Estimates for ideal, clean interfaces

Q: What does estimated r²SCAN+rVV10 give for a NaI(100) [Fm-3m]/BaSe3(001) [P-42_1m] stack?
A: The work of separation is 0.2 J/m².

Q: What does estimated r²SCAN+rVV10 give for Pd(001)/Ta3N5(011) (remark: this method failed its lab check)?
A: The work of separation is 2.1 J/m².

Q: What does estimated r²SCAN+rVV10 give for K(110)/MgTiO3(10−14) (remark: this method failed a lab check: a work of adhesion's change between two substrates)?
A: The work of separation is 0.67 J/m².

Task: estimate the estimated r²SCAN+rVV10 result for P-62m Pd2Si(10-10) on I-42d CuBS2(110) (remark: this method failed a lab check: work of separation).
Answer: work of separation 1.06 J/m²

Task: estimate the estimated r²SCAN+rVV10 result for an Y3Ge4(001) [Cmcm]/YGa2(11-20) [P6/mmm] stack.
Answer: work of separation 1.81 J/m²

Q: What does estimated r²SCAN+rVV10 give for an Ac(111) [Fm-3m]/YSi(010) [Cmcm] stack?
A: The work of separation is 1.52 J/m².

Task: estimate the estimated r²SCAN+rVV10 result for a VTc(100) [Pm-3m]/ZrO2(11-1) [P2_1/c] stack (remark: this method failed a lab check: work of separation).
Answer: work of separation 2.78 J/m²

Task: estimate the estimated r²SCAN+rVV10 result for Ni(001)/Al2SiO5(101) (remark: this method failed a lab check: a work of adhesion's change between two substrates).
Answer: work of separation 1.23 J/m²

Task: estimate the estimated r²SCAN+rVV10 result for a BaB2Se6(001) [Cmce]/La2Zr2O7(110) [Fd-3m] stack.
Answer: work of separation 0.32 J/m²

Q: What does estimated r²SCAN+rVV10 give for Y(0001)/Ti2N(110) (remark: this method has passed no lab check, and failed one on pairs that react)?
A: The work of separation is 2.59 J/m².

Task: estimate the estimated r²SCAN+rVV10 result for a TiH2(101) [I4/mmm]/TiC(100) [Fm-3m] stack.
Answer: work of separation 2.24 J/m²

Q: What does estimated r²SCAN+rVV10 give for Ta(110)/SnO(001) (remark: this method failed a lab check: a work of adhesion's change between two substrates)?
A: The work of separation is 1.62 J/m².

Task: estimate the estimated r²SCAN+rVV10 result for a VNi3(001) [I4/mmm]/TaAs2(10-1) [C2/m] stack.
Answer: work of separation 3.16 J/m²

Q: What does estimated r²SCAN+rVV10 give for Pmmn Cu3Sn(021) on P63/mmc Nb4AlC3(0001)?
A: The work of separation is 3.58 J/m².

Q: What does estimated r²SCAN+rVV10 give for a BaMoO3(111) [Pm-3m]/YCu5(0001) [P6/mmm] stack?
A: The work of separation is 2.35 J/m².

Q: What does estimated r²SCAN+rVV10 give for an Ir(100) [Fm-3m]/BaSrTi2O6(110) [I4mm] [perovskite (100)] stack (remark: this method failed a lab check: work of separation)?
A: The work of separation is 3.04 J/m².

Task: estimate the estimated r²SCAN+rVV10 result for a ThGe(100) [Fm-3m]/VIr3(100) [Pm-3m] stack.
Answer: work of separation 4.02 J/m²

Q: What does estimated r²SCAN+rVV10 give for V(110) on TaN(10−11) (ε-TaN structure) (remark: this method has passed no lab check, and failed one on pairs that react)?
A: The work of separation is 4.63 J/m².

Task: estimate the estimated r²SCAN+rVV10 result for a Hf2Ge(112) [I4/mcm]/Ti3O(10-10) [P-31c] stack.
Answer: work of separation 3.71 J/m²

Q: What does estimated r²SCAN+rVV10 give for I4/mmm La2BiO2(103) on P63/mmc Hf(10-11)?
A: The work of separation is 2.28 J/m².

Task: estimate the estimated r²SCAN+rVV10 result for a Nb3B4(001) [Immm]/ZrO2(001) [P4_2/nmc] stack (remark: this method failed a lab check: work of separation).
Answer: work of separation 2.48 J/m²

Task: estimate the estimated r²SCAN+rVV10 result for a MgAu(111) [Pm-3m]/Co2MnGa(110) [Fm-3m] stack.
Answer: work of separation 2.45 J/m²

Q: What does estimated r²SCAN+rVV10 give for Im-3 IrAs3(110) on Pc Ag2ZnSiO4(010)?
A: The work of separation is 1.26 J/m².

Task: estimate the estimated r²SCAN+rVV10 result for a W(100) [Pm-3n]/Ti(0001) [P6_3/mmc] stack.
Answer: work of separation 5.42 J/m²

Q: What does estimated r²SCAN+rVV10 give for a NdSe(100) [Fm-3m]/V8N(110) [P4_2/mnm] stack?
A: The work of separation is 2.4 J/m².

Task: estimate the estimated r²SCAN+rVV10 result for a BaPd(010) [Cmcm]/Ru(10-10) [P6_3/mmc] stack.
Answer: work of separation 2.36 J/m²

Q: What does estimated r²SCAN+rVV10 give for I4/mmm Y2BiO2(001) on R-3m RbLaO2(10-14) (remark: this method failed a lab check: work of separation)?
A: The work of separation is 0.94 J/m².

Q: What does estimated r²SCAN+rVV10 give for a Mo2GaC(0001) [P6_3/mmc]/SiS2(100) [Ibam] stack (remark: this method failed a lab check: work of separation)?
A: The work of separation is 2.09 J/m².

Q: What does estimated r²SCAN+rVV10 give for P21/m HfSe3(10-1) on P63mc GaN(11-20)?
A: The work of separation is 0.41 J/m².

Task: estimate the estimated r²SCAN+rVV10 result for a NbRu(101) [P4/mmm]/IrGe4(10-11) [P3_121] stack.
Answer: work of separation 3.38 J/m²

Q: What does estimated r²SCAN+rVV10 give for a Pd3B(010) [Pnma]/V(110) [Im-3m] stack?
A: The work of separation is 4.39 J/m².

Q: What does estimated r²SCAN+rVV10 give for a TbHg(100) [Pm-3m]/Ta5Si3(211) [I4/mcm] stack?
A: The work of separation is 3.33 J/m².